Machine-learning estimates for real and hypothetical materials

amorphous (B₂O₃)₀.₃₇(Nb₂O₅)₀.₂₆₁(GeO₂)₀.₃₁₉(K₂O)₀.₀₅ was studied in ML-r2SCAN with HSE06's shift (remark: a learned potential made the glass; this method failed a lab check), where its estimated Tauc optical gap equals 4.63 eV.

Within ML-r2SCAN with HSE06's shift, amorphous Ti₆Sn₆Ge₆₆S₂₂ (remark: a learned potential made the glass; this method failed a lab check) is found to have an estimated Tauc optical gap of 0.59 eV.

Within ML-r2SCAN with HSE06's shift, amorphous In₁₄As₄₅Se₄₁ (remark: a learned potential made the glass; this method failed a lab check) is found to have an estimated Tauc optical gap of 1.16 eV.

amorphous (TiO₂)₀.₈₇(WO₃)₀.₁₃ was studied in ML-r2SCAN with HSE06's shift (remark: a learned potential made the glass; this method failed a lab check), where its estimated Tauc optical gap equals 3.95 eV.

amorphous (SiO₂)₀.₈₄₅(ZrO₂)₀.₁₂₄(Al₂O₃)₀.₀₃₁ was studied in ML-r2SCAN with HSE06's shift (remark: a learned potential made the glass; this method failed a lab check), where its estimated Tauc optical gap equals 6.07 eV.

Within ML-r2SCAN with HSE06's shift, amorphous (ZrO₂)₀.₆₀₈(Al₂O₃)₀.₁₇(SiO₂)₀.₂₂₂ (remark: a learned potential made the glass; this method failed a lab check) is found to have an estimated Tauc optical gap of 5.40 eV.

amorphous Al₄₄Nb₃₃As₂₃ was studied in ML-r2SCAN with HSE06's shift (remark: a learned potential made the glass; this method failed a lab check), where its estimated Tauc optical gap equals 2.49 eV.

amorphous Ta₂₁Te₄₅Se₃₄ was studied in ML-r2SCAN with HSE06's shift (remark: a learned potential made the glass; this method failed a lab check), where its estimated Tauc optical gap equals 1.11 eV.

Within ML-r2SCAN with HSE06's shift, amorphous (SiO₂)₀.₄₃(TiO₂)₀.₃₃(PbO)₀.₂₄ (remark: a learned potential made the glass; this method failed a lab check) is found to have an estimated Tauc optical gap of 4.12 eV.

amorphous (SiO₂)₀.₇₁(BaO)₀.₂₁(ZrO₂)₀.₀₈ was studied in ML-r2SCAN with HSE06's shift (remark: a learned potential made the glass; this method failed a lab check), where its estimated Tauc optical gap equals 5.96 eV.

Within ML-r2SCAN with HSE06's shift, amorphous Si₀.₅₃Mg₀.₃₉B₀.₀₈O₀.₉₅₆N₀.₄₁ (remark: a learned potential made the glass; this method failed a lab check) is found to have an estimated Tauc optical gap of 5.27 eV.

amorphous Tl₂₁Te₁₈S₆₁ was studied in ML-r2SCAN with HSE06's shift (remark: a learned potential made the glass; this method failed a lab check), where its estimated Tauc optical gap equals 1.30 eV.

amorphous (GeO₂)₀.₆₅₅(Al₂O₃)₀.₁₄₉(CaO)₀.₁₉₅ was studied in ML-r2SCAN with HSE06's shift (remark: a learned potential made the glass; this method failed a lab check), where its estimated Tauc optical gap equals 4.62 eV.

amorphous As₂₀Te₉Se₇₁ was studied in ML-r2SCAN with HSE06's shift (remark: a learned potential made the glass; this method failed a lab check), where its estimated Tauc optical gap equals 1.28 eV.

Within ML-r2SCAN with HSE06's shift, amorphous Si61Al22Ga17 oxide (remark: a learned potential made the glass; this method failed a lab check) is found to have an estimated Tauc optical gap of 5.45 eV.

Within ML-r2SCAN with HSE06's shift, amorphous (SnO₂)₀.₈₂₆(SiO₂)₀.₀₈₇(Ga₂O₃)₀.₀₄₃(In₂O₃)₀.₀₄₃ (remark: a learned potential made the glass; this method failed a lab check) is found to have an estimated Tauc optical gap of 2.40 eV.